Machine-learning estimates, not calculations

Formula, System, Method, Remark, Double donor level (2+/1+) above E_v [eV]
m-HfO2, As_O–F_i center, surrogate hybrid DFT (HSE06), shallow levels aren't counted, 2.4